Estimated by a model fitted to DFT

* TiSi (001) (Pnma)/Y3Ge5 (010) (Fdd2) junction: estimated r²SCAN+rVV10 work of separation W_sep 1.8 J/m2
* Fm-3m Al(100) on C2/c NdB3O6(10-1): estimated r²SCAN+rVV10 (remark: this method failed a lab check: work of separation) work of separation W_sep 0.5 J/m2
* Nb (110) (Im-3m)/ZnSiAs2 (100) (I-42d) junction: estimated r²SCAN+rVV10 (remark: this method failed a lab check: work of separation) work of separation W_sep 2.7 J/m2
* Pnma Pt2Ge3(100) on P42/mnm Ti2N(110): estimated r²SCAN+rVV10 work of separation W_sep 4.9 J/m2